Estimates, from a fitted model

ML-estimated band gap [eV]:
potassium iron oxide (K3FeO8) | 2.0
K2P2Ag | 1.6
orthorhombic ytterbium lanthanum telluride (YbLa3Te6) (Pnnm, no. 58) | 0.57
Cs2Be3TeBr6Cl6 | 3.3
Na2P15O32 | 6.4
rhombohedral GdSrPO (R-3m, no. 166) | 1.8
BaCu2Ge0.9Sn0.1S4 | 2.4
ZnS2N9 | 4.6
CoAsTe0.03S0.97 | 0.53
KTmO2 | 6.1
monoclinic magnesium germanide (MgGe4) (P21/c, no. 14) | 0.64
Li13As0.01P4Br3N9.99 | 4.9
strontium gold silver selenide (SrAu1.88Ag0.12Se2) | 1.7
indium nickel oxide (In0.03Ni0.97O) | 3.7
DyCuLa2.5B2.5O10 | 2.7
Cu0.2205Au0.5145Ga0.71Ge0.285S2 | 2.1
Na3AgTe1.7Se0.3 | 2.2
EuSi0.08CdSe4Ge0.92 | 2.2
EuAgPS4 | 2.3
monoclinic RbK(ClO3)2 (C2/m, no. 12) | 7.9
Sb4S3 | 0.9
SrAl0.4GaB0.6Se4 | 3.0
cubic Cs2TeF6 (Fm-3m, no. 225) | 5.1
yttrium aluminum selenide (Y3AlSe6) | 2.3
Na5Bi4Ge4O16F | 3.7
thallium tin selenide (Tl4Sn7Se16) | 1.2
Mn4P2Cl3 | 2.1
AgAs0.21Sb0.79S2 | 1.8
SrGeN2 | 3.4
RbTiN0.1P0.9O5 | 3.3
barium indium tin selenide (Ba6In2SnSe11) | 2.1
La5B10Br3O21 | 5.9